Estimates, from a fitted model

Columns: ML-estimated thermal conductivity [W/(m K)]; ML-estimated fusion temperature [kelvin]; ML-estimated bulk modulus [gigapascals]; ML-estimated polycrystalline Young's modulus [GPa]
BePPt5 is 27 1596 232 210
BaAg8Se5 is 0.23 1237 53 41.1
RbLaTi2O6 is 2.1 1880 122 189
CsBaLiPdF6 is 1.0 1047 41.8 46.6
SrSnTe3 is 0.50 994 28.3 33.3
Pd0.95Ir0.05Se2 is 9 994 42.3 54
MnSnS3 is 1.8 1162 42.2 60
Mn2WO4 is 3.9 1738 135 119